Properties predicted by machine learning for materials that may not exist (not simulated directly)

a-GeTeSe (atomic ratio Ge:Te:Se = 22:61:17) by ML-r2SCAN+rVV10 (remark: a learned potential made the glass) -> material density 5.18 g/cm^3
a-Ge–Ta–B–O (19.4 at.% Ge, 9.4 at.% Ta, 3.6 at.% B and 67.6 at.% O) by ML-r2SCAN+rVV10 (remark: a learned potential made the glass) -> material density 4.82 g/cm^3
amorphous Ti66Hf34 oxide by ML-r2SCAN+rVV10 (remark: a learned potential made the glass) -> material density 5.95 g/cm^3
WTiZr metallic glass (atomic ratio W:Ti:Zr = 51:31:18) by ML-r2SCAN (remark: a learned potential made the glass) -> material density 11.76 g/cm^3
a-Zn–Si–Al–In–O (15.6 at.% Zn, 10.3 at.% Si, 9 at.% Al, 6.2 at.% In and 58.9 at.% O) by ML-r2SCAN+rVV10 (remark: a learned potential made the glass) -> material density 4.30 g/cm^3
a-Si–P–Zr–O (21.7 at.% Si, 5.5 at.% P, 5.2 at.% Zr and 67.6 at.% O) by ML-r2SCAN+rVV10 (remark: a learned potential made the glass) -> material density 2.66 g/cm^3
a-Ge–Al–In–O (29.4 at.% Ge, 2.7 at.% Al, 2 at.% In and 65.9 at.% O) by ML-r2SCAN+rVV10 (remark: a learned potential made the glass) -> material density 3.79 g/cm^3
a-Si–Zn–O–N (23.5 at.% Si, 17.1 at.% Zn, 49.9 at.% O and 9.5 at.% N) by ML-r2SCAN+rVV10 (remark: a learned potential made the glass) -> material density 3.45 g/cm^3
amorphous Cu48Si39La13 oxide by ML-r2SCAN+rVV10 (remark: a learned potential made the glass) -> material density 4.28 g/cm^3
a-Hf–Ta–La–Al–O (13.4 at.% Hf, 11.7 at.% Ta, 5.9 at.% La, 1.6 at.% Al and 67.4 at.% O) by ML-r2SCAN+rVV10 (remark: a learned potential made the glass) -> material density 8.05 g/cm^3
a-GeSbS (atomic ratio Ge:Sb:S = 8:54:38) by ML-r2SCAN+rVV10 (remark: a learned potential made the glass) -> material density 4.79 g/cm^3
a-CoBPH (atomic ratio Co:B:P:H = 40:11:10:39) by ML-r2SCAN (remark: a learned potential made the glass) -> material density 6.16 g/cm^3
a-CoZrN (atomic ratio Co:Zr:N = 57:31:12) by ML-r2SCAN (remark: a learned potential made the glass) -> material density 7.71 g/cm^3
a-Ta–Te–Nb–Bi–O (20.7 at.% Ta, 3.9 at.% Te, 3.3 at.% Nb, 1.8 at.% Bi and 70.4 at.% O) by ML-r2SCAN+rVV10 (remark: a learned potential made the glass) -> material density 6.95 g/cm^3
a-Na–Ti–O–N (40.2 at.% Na, 14.1 at.% Ti, 40.2 at.% O and 5.5 at.% N) by ML-r2SCAN+rVV10 (remark: a learned potential made the glass) -> material density 2.98 g/cm^3
amorphous Zr61Ca24B15 oxide by ML-r2SCAN+rVV10 (remark: a learned potential made the glass) -> material density 4.51 g/cm^3
a-Al–Si–Mg–O (17.7 at.% Al, 12.6 at.% Si, 9 at.% Mg and 60.7 at.% O) by ML-r2SCAN+rVV10 (remark: a learned potential made the glass) -> material density 2.83 g/cm^3
a-Y–Si–W–O (23.9 at.% Y, 9.1 at.% Si, 3.3 at.% W and 63.8 at.% O) by ML-r2SCAN+rVV10 (remark: a learned potential made the glass) -> material density 4.89 g/cm^3
a-AsSeS (atomic ratio As:Se:S = 35:41:24) by ML-r2SCAN+rVV10 (remark: a learned potential made the glass) -> material density 3.90 g/cm^3
FeAlSiB metallic glass (atomic ratio Fe:Al:Si:B = 65:19:5:11) by ML-r2SCAN (remark: a learned potential made the glass) -> material density 6.29 g/cm^3
a-Ge–Al–P–O (20.9 at.% Ge, 9.2 at.% Al, 4.1 at.% P and 65.8 at.% O) by ML-r2SCAN+rVV10 (remark: a learned potential made the glass) -> material density 3.40 g/cm^3
a-Si–La–Al–O (15.2 at.% Si, 11.8 at.% La, 10 at.% Al and 63 at.% O) by ML-r2SCAN+rVV10 (remark: a learned potential made the glass) -> material density 4.04 g/cm^3
a-Si–Al–B–O–N (26.4 at.% Si, 7.7 at.% Al, 6.5 at.% B, 29.7 at.% O and 29.7 at.% N) by ML-r2SCAN+rVV10 (remark: a learned potential made the glass) -> material density 2.70 g/cm^3
NiFeSiP metallic glass (atomic ratio Ni:Fe:Si:P = 40:37:8:15) by ML-r2SCAN (remark: a learned potential made the glass) -> material density 7.46 g/cm^3